The neutral V_O defect in PtBiBa2O6 [Fm-3m] (O-rich) was studied in ML-DFT (r2SCAN), where its defect formation enthalpy ΔH_f equals 1.6 eV.
Within ML-DFT (r2SCAN), the neutral V_Al defect in ordered In0.75Al0.25P [I-42m] (Al-rich) is found to have a defect formation enthalpy ΔH_f of 5.3 eV.
The neutral V_Te defect in Mn4CuSbTe3 [Cm] (Te-rich) was studied in ML-DFT (r2SCAN), where its defect formation enthalpy ΔH_f equals 2.9 eV.
Within ML-DFT (r2SCAN), a neutral Ge vacancy in Ti10Ge6Rh [P-31m] (Ge-rich) is found to have a defect formation enthalpy ΔH_f of 3.6 eV.
Within ML-DFT (r2SCAN), the neutral V_Cu defect in CuCa2P [Amm2] (Cu-rich) is found to have a defect formation enthalpy ΔH_f of 0.2 eV.
Within ML-DFT (r2SCAN), the neutral V_Ca defect in HfCa3SiSO2 [P2_1/c] (Ca-rich) is found to have a defect formation enthalpy ΔH_f of 2.7 eV.
A neutral Sn vacancy in In4Sn3 [R-3m] (Sn-rich) was studied in ML-DFT (r2SCAN), where its defect formation enthalpy ΔH_f equals 0.5 eV.
A neutral Te vacancy in TeAsSe [Immm] (Te-rich) was studied in ML-r2SCAN+rVV10, where its defect formation enthalpy ΔH_f equals 0.4 eV.
The neutral V_Ga defect in Ga2Cu5 [Ibam] (Ga-rich) was studied in ML-DFT (r2SCAN), where its defect formation enthalpy ΔH_f equals 1.2 eV.
A neutral Cu vacancy in Cu6Ni [R-3m] (Cu-rich) was studied in ML-DFT (r2SCAN), where its defect formation enthalpy ΔH_f equals 1.0 eV.
The neutral V_Ca defect in CaCl2·H2O [Pnma] (Ca-rich) was studied in ML-r2SCAN+U+rVV10, where its defect formation enthalpy ΔH_f equals 10.5 eV.
The neutral V_As defect in ordered GaSb0.75As0.25 [P-43m] (As-rich) was studied in ML-r2SCAN+rVV10, where its defect formation enthalpy ΔH_f equals 3.4 eV.
Within ML-DFT (r2SCAN), the neutral V_Se defect in Pd16Se7 [I-43m] (Se-rich) is found to have a defect formation enthalpy ΔH_f of 2.3 eV.
The neutral V_N defect in HfFeN2 [P3m1] (N-rich) was studied in ML-DFT (r2SCAN), where its defect formation enthalpy ΔH_f equals 2.3 eV.
A neutral N vacancy in Pb2Hf4N3 [P-3m1] (N-rich) was studied in ML-DFT (r2SCAN), where its defect formation enthalpy ΔH_f equals 3.6 eV.
Within ML-DFT (r2SCAN), the neutral V_Si defect in Mg6Si5 [C2/c] (Si-rich) is found to have a defect formation enthalpy ΔH_f of 0.6 eV.